Estimates, from a fitted model

For each compound: ML-estimated longitudinal acoustic velocity [km·s⁻¹]; ML-estimated Young modulus [gigapascals]; ML-estimated average atomic volume [Å³/atom]; ML-estimated thermal conductivity [W/(m K)]; ML-estimated energy of formation [eV/atom]
HfP: 5.1 210 17.66 22.8 -1.44
La0.08Sm1.92Ir2O7: 5.5 200 12.33 3.36 -2.30
Ba5Ni4: 2.6 23 33.0 0.81 -0.06
CuPrZnO: 4.6 110 16.53 15.4 -1.48
CeZrCr3SeS4: 5.1 110 18.66 1.95 -1.36
AlNNb2 (P63/mmc, no. 194): 7.0 280 13.76 24.1 -0.85
MnNdO10Si2Te: 6.1 130 13.07 2.63 -2.62
YbTm3Al3: 3.7 90 24.6 7.7 -0.42